Estimates, from a fitted model

# ML-estimated volume modulus [gigapascals]; ML-estimated volume per atom [Å³]; ML-estimated formation enthalpy [eV/atom]
Ba0.97Sr0.03Te = 32.9 42.0 -2.02
Cs3Pr2Mn4Os6O28 = 55 15.67 -1.80
SiI3Br = 9.3 40.8 -0.56
ZnLiF3 = 79 10.26 -2.86
DyCuO3 = 146 11.79 -2.32
Cr3Fe2Ni3P2O19 = 85 11.77 -1.83
SmGaO3 (Pnma, orthorhombic) = 185 11.32 -3.09
Zr3Se5 = 49.0 23.6 -1.55